Neural-network predictions for known or invented materials (not calculations)

At the ML-r²SCAN level, Fr2MgF4 in I4/mmm (at 300 K) shows an isotopically pure lattice thermal conductivity of 2.16 W/(m K).